Crystal & Space group & Method & Static dielectric constant \\
\hline
Mo6Sc2Cs7O25 & P2 & ML-HSE & 9 \\
CuAlSb2S6 & R3 & ML-r2SCAN and r2SCAN+rVV10 & 22 \\
CaCo2O4 & I4_1/a & ML-r2SCAN+U and PBEsol+U & 13 \\
W2CoNa2O8 & P2_1 & ML-r2SCAN+U and HSE06 & 12 \\
PtS & P4_2/m & ML-r²SCAN & 19 \\
Ga2MgSe3S & P1 & ML-r²SCAN & 8 \\
CdTlCsO3 & P-1 & ML-r2SCAN0 & 11 \\
LaN2F5 & Immm & ML-r2SCAN and r2SCAN+rVV10 & 5.5 \\